Estimates, from a fitted model

Columns: ML-estimated total thermal conductivity [W m⁻¹ K⁻¹]; ML-estimated highest phonon frequency [cm^-1]
Te3InSn | 0.56, 200
cobalt gallium selenide Co2Ga3Se3 | 5.4, 330
cubic cadmium germanide Cd2Ge (Fm-3m) | 17.6, 140
LiBrCI | 1.27, 1200
TmSeF | 4.21, 350
Cd0.79Hg0.21Te | 1.29, 160
RbLaTi2S6 | 0.63, 430
scandium tin sulfide Sc2Sn2S7 | 1.62, 380
rhombohedral aluminum gallium oxide Al0.25Ga1.75O3 (R-3c) | 7.7, 750
intermetallic TiRhAg | 24.1, 270
calcium zinc phosphide Ca2Zn2P3 | 3.51, 330
intermetallic GaTbFe2 | 5.7, 280
LuP3N6O24 | 2.10, 1900
rhombohedral sodium lanthanum telluride NaLaTe2 (R-3m) | 1.63, 150
BaBrF0.18H0.82 | 1.36, 720
I2O7 | 5.6, 910
scandium aluminum nitride Sc0.62Al0.38N | 8.7, 730
Na2YLuF8 | 3.42, 450
barium strontium tin oxide Ba0.6Sr0.4SnO3 | 3.70, 750
Na3Tl2CdAs3S8 | 0.57, 390
CsEuPSe4 | 0.83, 400
indium gallium nitride In0.11Ga0.89N | 30.7, 720
BaNaZr1.99Ti0.01F11 | 1.25, 640
rubidium yttrium lutetium fluoride Rb2YLuF8 | 1.98, 470